Estimates, from a fitted model

Columns: ML-estimated formation enthalpy [eV/atom]; ML-estimated bulk modulus [gigapascals]; ML-estimated rigidity modulus [GPa]; ML-estimated melting point [kelvin]; ML-estimated highest phonon frequency [THz]
Ru$_{2}$O$_{3}$, -1.00 275 90 1638 20
CaPd3, -0.54 122 42 1591 6.5
LaSeCl, -2.50 62 30 1585 7.0
Cs$_{3}$NaScHgCl$_{9}$, -2.10 23.4 12 865 9.7
TaMo$_{8}$, -0.08 258 130 2779 8.2
IrPd, 0.07 266 120 2052 5.9
Ni2MgGa (Fm-3m), -0.37 127 47 1401 9.3
TeBr4, -0.39 10.4 5.6 451 6.8
Ag$_{5}$Sb$_{2}$, 0.00 79 19 871 4.5
Zn$_{2}$VHO$_{5}$, -1.91 81 34 1119 64
SiH$_{4}$S$_{2}$O$_{10}$ (Fddd), -1.63 33.0 21 587 84
Yb$_{5}$Mg$_{2}$Zn$_{6}$Ga$_{8}$, -0.44 65 38 1083 7.5
Rb$_{7}$BeIr$_{3}$F$_{21}$, -2.52 23.7 12 814 21
TiFe2Ge, -0.46 197 130 1844 8.9
Mn$_{0.95}$Mg$_{0.05}$O, -2.05 149 58 1953 11
ZrTa$_{3}$, -0.04 157 42 2488 5.8
Ba$_{2}$PBr, -1.80 28.8 17 1583 6.3
ZnVO$_{5.5}$H$_{3.92}$Ag$_{0.08}$, -1.56 48.0 20 735 82
O4SiTi, -3.20 173 90 1677 31
NiAs$_{3}$ (Im$\bar{3}$), -0.20 109 54 1011 8.6
CsFeBiBr$_{7}$, -1.00 13.8 6.6 674 7.4
Rb$_{4}$Co$_{3}$Se$_{5}$, -0.87 21.0 10 1087 8.6
NbPO4, -2.65 60 44 1220 34
Ba$_{2}$MgTi$_{2}$O$_{7}$, -3.34 105 54 1740 24